Task: estimate the ML-r²SCAN result for Rb$_{2}$AgAuBr$_{4}$ in Pmn2$_{1}$, no. 31.
Answer: r2SCAN gap without the coupling 2.74 eV

Task: estimate the ML-HSE result for Ca$_{4}$ScGaAl$_{2}$O$_{10}$ in P2$_{1}$/c, no. 14.
Answer: birefringence 0.017

Task: estimate the ML-r²SCAN result for BaNi$_{3}$Mg$_{2}$ in Im$\bar{3}$m, no. 229.
Answer: permittivity at 633 nm (ε2) 14.6

Task: estimate the ML-r²SCAN result for Mg$_{3}$Y$_{2}$Ga in Cmmm, no. 65.
Answer: interband ε2 (2 eV) 20.7

Q: What does ML-r²SCAN+rVV10 give for the corundum-type Ga$_{2}$O$_{3}$(01$\bar{1}$2)/Cu$_{3}$Au(111) interface?
A: The spacing is 2.00 Å.

Q: What does ML-r²SCAN give for Mo4P3Te2 in P63/mmc?
A: The size of the spin polarisation at Fermi level is 2.7 %.

Q: What does ML-r²SCAN+U shifted to the HSE06 gap give for Fr$_{3}$VOF$_{5}$ in I4mm, no. 107?
A: The birefringence at long wavelengths is 0.079.

Task: estimate the ML-r²SCAN result for HfIrSn$_{3}$ in I4mm, no. 107.
Answer: states at the Fermi level 0.323 per eV per atom

Task: estimate the ML-r²SCAN result for Ba2CaGa2 in R-3m (remark: probably metallic, and in good metals electrons carry most of the heat).
Answer: minimum lattice thermal conductivity 0.302 W/(m K)

Task: estimate the ML-r²SCAN+rVV10 result for Sr2SeS in P-4m2.
Answer: gap slope with pressure -33 meV/GPa

Q: What does ML-r²SCAN+U give for Ca$_{3}$Mn$_{4}$Fe$_{6}$CoO$_{20}$ in Fd$\bar{3}$m, no. 227?
A: The Poisson ratio is 0.316.

Task: estimate the ML-r²SCAN result for Ca$_{3}$AgGe$_{3}$ in C2/m, no. 12.
Answer: lowest plasma frequency 1.53 eV